Surrogate-model predictions (not simulated directly):

1. Ru₃CoSr₄O₁₂ in P6₃/mcm: ML-r2SCAN+U elastic constant C33 246 GPa